Estimated by a model fitted to DFT

| compound | symmetry | case | theory | remark | result |
|---|---|---|---|---|---|
| 2H-MoS2 | P63/mmc | N on S's site next to Na on Mo's site | estimated DFT-HSE06 | shallow levels aren't counted | trap level E_t − E_v (-2/-3) 1.08 eV |
| α-Al2O3 | R-3c | N on O's site next to Sb on Al's site | ML-DFT-HSE06 | - | binding energy E_b for (N_O–Sb_Al)[+4] formed from N_O[+2] + Sb_Al[+2] (> 0 is attractive) -1.19 eV |
| β-silicon nitride | - | substitutional Sn on the Si site neighboring the Be interstitial | ML-predicted DFT-HSE06 | shallow levels aren't counted | trap level E_t − E_v (+2/0) 2.4 eV |
| zinc-blende GaAs | F-43m | interstitial K next to interstitial vanadium (V, which isn't a vacancy) | estimated DFT-HSE06 | - | binding energy E_b for (K_i–vanadium_i)[+1] formed from K_i[+1] + vanadium_i[0] (> 0 is attractive) 0.21 eV |
| diamond cubic Si | Fd-3m | Au on Si's site next to Au on Si's site | ML-predicted DFT-HSE06 | shallow levels aren't counted | trap depth E_c − E_t (0/-1) 0.47 eV |
| 4H-silicon carbide | - | substitutional Bi on the Si site neighboring the Fe interstitial | ML-predicted DFT-HSE06 | - | binding energy E_b for (Bi_Si–Fe_i)[+2] formed from Bi_Si[+1] + Fe_i[+1] (> 0 is attractive) -0.47 eV |
| C | Fd-3m | Ge on C's site next to interstitial Cu | surrogate DFT-HSE06 | - | binding energy E_b for E_F = E_v + E_g/2 (> 0 is attractive) -0.01 eV |
| diamond-cubic Ge | Fd-3m | Cu on Ge's site next to Zn on Ge's site | ML-predicted DFT-HSE06 | - | binding energy E_b for E_F = E_v + E_g/2 (> 0 is attractive) 0.03 eV |
| tetragonal zirconium oxide | - | diffusion of the Be_Zr-Vac_Zr complex, -6 charge state | surrogate DFT-r2SCAN | - | migration barrier 2.32 eV |
| WS2 | P63/mmc | Ta migration by the interstitial mechanism, bulk 2H, charge +1 | ML-estimated DFT-HSE06 | - | migration barrier 1.3 eV |
| 2H-tungsten diselenide | No. 194 | substitutional Cd on the W site neighboring substitutional Ti on the W site | surrogate DFT-HSE06 | - | binding energy E_b for p-type limit, E_F = E_v (> 0 is attractive) 0.51 eV |
| rutile GeO2 | P42/mnm | Al on Ge's site next to P on Ge's site | ML-predicted DFT-HSE06 | - | binding energy E_b for (Al_Ge–P_Ge)[+1] formed from Al_Ge[0] + P_Ge[+1] (> 0 is attractive) 0.35 eV |
| HZO (HfZrO4) | No. 7 | O antisite on the Zr site neighboring the H interstitial, long-range-ordered alloy | surrogate DFT-HSE06 | - | binding energy E_b for (O_Zr–H_i)[+1] formed from O_Zr[0] + H_i[+1] (> 0 is attractive) 0.93 eV |
| zincblende boron nitride | - | substitutional As on the N site neighboring substitutional Mg on the B site | ML-predicted DFT-HSE06 | shallow levels aren't counted | trap level E_t − E_v (0/-1) 2.51 eV |
| gallium antimonide (GaSb) | - | substitutional As on the Ga site neighboring substitutional Y on the Ga site | estimated DFT-HSE06 | shallow levels aren't counted | trap level E_t − E_v (+2/+1) 0.27 eV |
| β-gallia | No. 12 | substitutional Sb on the Ga site neighboring interstitial O | ML-estimated DFT-HSE06 | shallow levels aren't counted | trap level E_t − E_v (0/-2) 4.14 eV |
| zirconium orthosilicate (ZrSiO4) | No. 141 | substitutional As on the O site neighboring a Zr vacancy defect | estimated DFT-HSE06 | - | binding energy E_b for (As_O–Vac_Zr)[-3] formed from As_O[+1] + Vac_Zr[-4] (> 0 is attractive) 3.24 eV |
| aluminum nitride (AlN) | - | substitutional Hf on the Al site neighboring substitutional Ta on the Al site | surrogate DFT-HSE06 | shallow levels aren't counted | trap level E_t − E_v (+1/0) 4.36 eV |
| IGZO (InGaZnO4) | No. 10 | substitutional Y on the Ga site neighboring the F interstitial, long-range-ordered alloy | ML-estimated DFT-HSE06 | shallow levels aren't counted | trap level E_t − E_v (+1/0) 0.39 eV |
| alpha-quartz silicon dioxide | No. 154 | substitutional Be on the Si site neighboring substitutional P on the Si site | ML-estimated DFT-HSE06 | shallow levels aren't counted | trap level E_t − E_v (0/-1) 2.08 eV |
| rutile stannic oxide | - | substitutional Si on the O site neighboring the H interstitial | estimated DFT-HSE06 | - | binding energy E_b for (Si_O–H_i)[+1] formed from Si_O[0] + H_i[+1] (> 0 is attractive) 0.7 eV |
| zinc(II) oxide (ZnO) | - | substitutional In on the Zn site neighboring substitutional Ni on the Zn site | ML-predicted DFT-HSE06 | - | binding energy E_b for (In_Zn–Ni_Zn)[+1] formed from In_Zn[+1] + Ni_Zn[0] (> 0 is attractive) -0.03 eV |
| bixbyite indium sesquioxide | No. 206 | substitutional Be on the In site neighboring substitutional Zr on the In site | ML-estimated DFT-HSE06 | - | binding energy E_b for n-type limit, E_F = E_c (> 0 is attractive) 0.52 eV |
| wurtzite beryllia | - | migration of the Ga interstitial, -1 charge state | ML-DFT-r2SCAN | - | migration barrier 1.07 eV |